bilayer Bi2S3 was studied in ML-r2SCAN+rVV10 (remark: this method failed a lab check), where its work of separation equals 0.271 J/m².